Machine-learning estimates, not calculations

Na(110)/Zr$_{2}$Se(100) interface
functional: surrogate r²SCAN+rVV10
separation work: 0.86 J/m²